Surrogate-model predictions

With ML-r2SCAN+rVV10, we obtain for Cmcm LaRh(001) on Pnma Co2Si(001) a work of interfacial separation of 3.2 J/m2.
Calculations on vacancy-ordered double perovskite cesium zirconium chloride (100) covered by face-centered cubic lead(100) with ML-r2SCAN+rVV10 (remark: this method failed a lab check: work of separation) yield a work of interfacial separation of 0.2 J/m2.
With ML-r2SCAN+rVV10, we obtain for I4/mcm Mo5Si3(100) on Fm-3m YSb(100) a work of interfacial separation of 2.4 J/m2.
With ML-r2SCAN+rVV10, we obtain for cubic gallium arsenide (100) covered by tetragonal iron platinum (001) (remark: this method failed a lab check: work of separation) a work of interfacial separation of 3.4 J/m2.
Calculations on vacancy-ordered double perovskite cesium zirconium chloride (111) covered by rhombohedral Bi₃Se₄(0001) with ML-r2SCAN+rVV10 (remark: this method failed a lab check: work of separation) yield a work of interfacial separation of 0.2 J/m2.
Calculations on bct indium(101) covered by cubic yttrium dihydride (110) with ML-r2SCAN+rVV10 yield a work of interfacial separation of 1.5 J/m2.
With ML-r2SCAN+rVV10, we obtain for Au(111) on VB(111) (CrB structure) (remark: this method has passed no lab check, and failed one on pairs that react) a work of separation (WoS) of 3 J/m2.
Calculations on P-3m1 CaCd2Sb2(0001) on Pm-3m UO3(110) with ML-r2SCAN+rVV10 yield a work of interfacial separation of 0.6 J/m2.
With ML-r2SCAN+rVV10, we obtain for the titanium nitride (001)/pentatungsten trisilicide (101) (W5Si3 type) interface (remark: this method has passed no lab check, and failed one on pairs that react) a work of separation (WoS) of 2.9 J/m2.
With ML-r2SCAN+rVV10, we obtain for rhombohedral PdCoO₂(0001) covered by hexagonal BaAg₅(112̄1) a work of interfacial separation of 3 J/m2.
With ML-r2SCAN+rVV10, we obtain for tetragonal copper aluminum disulfide (101) covered by cubic zinc sulfide (110) a work of interfacial separation of 0.5 J/m2.
With ML-r2SCAN+rVV10, we obtain for tetragonal FeNi(100) covered by A15 tungsten(111) a work of interfacial separation of 5.7 J/m2.